Machine-learning estimates, not calculations

crystal & method & work of interfacial separation [J m-2] \\
\hline
trigonal CaMg2Bi2(10-11) on top of tetragonal MnF2(101) & ML-r2SCAN+rVV10 & 0.85 \\